Estimates from a network trained on simulations for possibly hypothetical materials (not calculations).

- hexagonal YRuNi4 (space group P-6m2, hexagonal): ML-r²SCAN total DOS at the Fermi energy calculated with SOC 0.92 per eV per atom